Surrogate-model predictions

When Li on the Ga site next to Na in place of one Ga atom in wurtzite GaN (P63mc) is calculated with estimated HSE06, the binding energy (positive if they attract) (Li_Ga(0) + Na_Ga(0) → Li_Ga–Na_Ga(0)) is 1.82 eV.
We ran estimated HSE06 on the Si-on-Hf substitution next to one O atom in place of a host Hf atom in HfO2 (Pca21) and found that its binding energy of the neutral pair is 1.06 eV.